ML estimates (not calculations).

| crystal | functional | remark | φ_Bn [eV] |
|---|---|---|---|
| P-6m2 MoP(10-10) on P42/mnm FeF2(001) | ML-r2SCAN+rVV10 with HSE06 band edges | this method failed a lab check | 2.10 |